Estimated by a model fitted to DFT

Mg (0001) [P6_3/mmc] deposited on AgAlSe2 (101) [I-42d] was studied in surrogate r²SCAN+rVV10 (remark: this method failed a lab check: work of separation), where its work of separation equals 0.97 J/m².
Zr2InN (0001) [P6_3/mmc] deposited on GaSb (110) [F-43m] was studied in surrogate r²SCAN+rVV10 (remark: this method failed a lab check: work of separation), where its work of separation equals 2.64 J/m².
Within surrogate r²SCAN+rVV10, Ca (111) in contact with La2O3 (0001) (A-type sesquioxide type) (remark: this method failed a lab check: a work of adhesion's change between two substrates) is found to have a work of separation of 1.14 J/m².
Sc2C (0001) [P-3m1] deposited on Nb3S4 (11-20) [P6_3/m] was studied in surrogate r²SCAN+rVV10, where its work of separation equals 2.48 J/m².
Within surrogate r²SCAN+rVV10, HfO2 (111) [P2_1/c] deposited on InNbO4 (010) [P2/c] is found to have a work of separation of 1.38 J/m².
KBr (100) [Fm-3m] deposited on CrSi2 (10-10) [P6_222] was studied in surrogate r²SCAN+rVV10, where its work of separation equals 0.67 J/m².
Within surrogate r²SCAN+rVV10, P6/mmm SrPd5(0001) on C2/m NbTe2(20-1) is found to have a work of separation of 1.81 J/m².
Within surrogate r²SCAN+rVV10, SiTe2 (01-11) [P-3m1] deposited on SrNb4O6 (001) [P4/mmm] is found to have a work of separation of 1.05 J/m².
Within surrogate r²SCAN+rVV10, P-4m2 InGaAs2(100) [zincblende (110)] on Pnma SrHfO3(010) is found to have a work of separation of 0.74 J/m².
Within surrogate r²SCAN+rVV10, FeNi3 (111) [Pm-3m] deposited on Mg2Sn (111) [Fm-3m] (remark: this method failed a lab check: work of separation) is found to have a work of separation of 1.97 J/m².
AuSn (10-11) [P6_3/mmc] deposited on RbCaF3 (100) [Pm-3m] was studied in surrogate r²SCAN+rVV10 (remark: this method failed a lab check: work of separation), where its work of separation equals 0.45 J/m².
Cmcm ScGe(001) on F-43m AgI(110) was studied in surrogate r²SCAN+rVV10 (remark: this method failed a lab check: work of separation), where its work of separation equals 0.99 J/m².